Surrogate-model predictions

Task: estimate the ML-predicted HSE06 result for the As_W-Li_i pair in 2H-WS2 (space group P63/mmc).
Answer: binding energy with the Fermi level at mid-gap 0.66 eV

Q: What does ML-HSE06 give for C at a site normally held by In as a nearest neighbour of a single Cr interstitial in cubic In2O3?
A: The binding energy (positive if they attract) (C_In(+1) + Cr_i(0) → C_In–Cr_i(+1)) is 1.88 eV.

Task: estimate the surrogate HSE06 result for substitutional Cu on the Ti site next to Y occupying one Ti site in tetragonal SrTiO3 (space group I4/mcm).
Answer: E_B (neutral) 0.32 eV

Task: estimate the estimated HSE06 result for Ba on Ga's site next to Sn on Ga's site in wurtzite GaN.
Answer: energy released by the reaction Ba_Ga(0) + Sn_Ga(+1) → Ba_Ga–Sn_Ga(+1) 0.14 eV

Task: estimate the ML-HSE06 result for Ca on Al's site next to a vacancy of O in θ-Al2O3 (space group C2/m).
Answer: binding energy (positive if they attract) (Fermi level at mid-gap) 2.12 eV

Q: What does ML-estimated HSE06 give for a complex of an As_Ca substitution and a F vacancy in CaF2 (space group Fm-3m)?
A: The complex binding energy for total charge +2 is 0.01 eV.

Task: estimate the ML-HSE06 result for the nearest-neighbour configuration of As occupying one N site and the P-on-Si substitution in β-Si3N4.
Answer: fixed-charge binding energy for As_N(+1) + P_Si(+1) → As_N–P_Si(+2) -0.21 eV

Task: estimate the estimated HSE06 result for Ti substituting for Zn in the first coordination shell of C on the O sublattice in wurtzite ZnO (space group P63mc).
Answer: binding energy (positive if they attract) (Fermi level at the conduction band's bottom) 1.64 eV

Q: What does ML-HSE06 give for one Sr atom in place of a host Si atom with substitutional N on the O site as its nearest neighbour in alpha-quartz SiO2?
A: The binding energy for N_O(+1) + Sr_Si(+1) → N_O–Sr_Si(+2) is 3.81 eV.

Q: What does surrogate HSE06 give for the first-neighbour pair formed by Ag occupying one Si site and substitutional C on the O site in orthorhombic Si2N2O?
A: The binding energy for Ag_Si(-2) + C_O(0) → Ag_Si–C_O(-2) is 1.38 eV.

Task: estimate the ML-predicted HSE06 result for Sb substituting for Ga adjacent to Ga at a site normally held by As in cubic GaAs.
Answer: binding energy when E_F lies at the valence band's top 0.61 eV

Task: estimate the ML-estimated HSE06 result for the K_i-Na_i complex in wurtzite AlN (space group P63mc).
Answer: Fermi-level-dependent binding energy at the valence band's top -0.32 eV

Q: What does ML-HSE06 give for the V_O-C_i pair in β-Ga2O3?
A: The complex binding energy for total charge +3 is -0.2 eV.

Task: estimate the ML-estimated HSE06 result for aluminum on the boron site next to a La_B substitution in cubic BAs (space group F-43m).
Answer: binding energy (attraction positive) for Al_B(0) + La_B(0) + h⁺ → Al_B–La_B(+1) -0.05 eV

Task: estimate the ML-estimated HSE06 result for the Ni interstitial as a nearest neighbour of Sr on the Hf sublattice in monoclinic HfO2.
Answer: association energy for Sr_Hf(-2) + Ni_i(+2) → Sr_Hf–Ni_i(0) 1.39 eV

Task: estimate the surrogate HSE06 result for a complex of phosphorus at a zirconium site and interstitial oxygen in monoclinic ZrO2.
Answer: binding energy for P_Zr(+1) + O_i(0) → P_Zr–O_i(+1) 0.47 eV